FrCaIn2O2F6 (space group R3m) was studied in ML-r²SCAN, quasi-harmonic to first order, where its mean linear thermal expansion at 300 K by r2SCAN equals 16.6 10⁻⁶/K.
Within ML-r²SCAN, quasi-harmonic to first order, Ni₂Au (space group Cmcm) is found to have a mean linear thermal expansion at 300 K by r2SCAN of 14.7 10⁻⁶/K.
Ce6Si5 (space group Ibam) was studied in ML-r²SCAN, quasi-harmonic to first order, where its mean linear thermal expansion at 300 K by r2SCAN equals 10.5 10⁻⁶/K.
Ti₃SiB₅ (space group Cmcm) was studied in ML-r²SCAN, where its mean linear thermal expansion at 300 K equals 6.1 ppm/K.
Nb₃Al₂In₂HN (space group R3̄) was studied in ML-r²SCAN, quasi-harmonic to first order, where its mean linear thermal expansion at 300 K by r2SCAN equals 10.0 10⁻⁶/K.
Li2Hf2Ni3Bi3Pd5 (space group P3m1) was studied in ML-r²SCAN, quasi-harmonic to first order, where its mean linear thermal expansion at 300 K by r2SCAN equals 14.6 10⁻⁶/K.
Within ML-r²SCAN, quasi-harmonic to first order, CrMo3 (space group Pm-3n) is found to have a mean linear thermal expansion at 300 K by r2SCAN of 5.5 10⁻⁶/K.
Ta₄Ag₃Al₄C₂ (space group P3̄m1) was studied in ML-r²SCAN, quasi-harmonic to first order, where its mean linear thermal expansion at 300 K by r2SCAN equals 10.1 10⁻⁶/K.
Within ML-r²SCAN, Ba4SrIn6 (space group P63mc) is found to have a mean linear thermal expansion at 300 K of 18.2 ppm/K.
Within ML-r²SCAN+rVV10, YAgS₂ (space group Imma) is found to have a mean linear thermal expansion at 300 K of 13.5 ppm/K.
Within ML-r²SCAN, Mg₃₂C₁₅P (space group Im3̄m) is found to have a mean linear thermal expansion at 300 K of 11.7 ppm/K.
Within ML-r²SCAN+rVV10, ordered In₀.₈₇₅Ga₀.₁₂₅P (space group F4̄3m) is found to have a mean linear thermal expansion at 300 K of 4.7 ppm/K.
Within ML-r²SCAN, Ba₄Cd₂In₁₁Ni₆ (space group I4mm) is found to have a mean linear thermal expansion at 300 K of 16.8 ppm/K.
Ta₂Nb₂Ga₇Ni₄ (space group I4/mmm) was studied in ML-r²SCAN, quasi-harmonic to first order, where its mean linear thermal expansion at 300 K by r2SCAN equals 9.8 10⁻⁶/K.
Within ML-r²SCAN, ZrZnGe₂ (space group P4/nmm) is found to have a mean linear thermal expansion at 300 K of 12.4 ppm/K.
Within ML-r²SCAN, quasi-harmonic to first order, SrPdCuP₂ (space group Pm) is found to have a mean linear thermal expansion at 300 K by r2SCAN of 16.0 10⁻⁶/K.